# Values estimated by a neural network for possibly hypothetical materials (not first-principles results)

ZrO<sub>2</sub>–Nb<sub>3</sub>Pb interface, interfacial oxygen 7 nm⁻² by ML-r2SCAN (remark: a learned potential made the glass; this method failed a lab check) -> effective work function 4.23 eV
Al<sub>2</sub>O<sub>3</sub>–Cr<sub>3</sub>Ag interface by ML-r2SCAN (remark: a learned potential made the glass; this method failed a lab check) -> effective work function 4.01 eV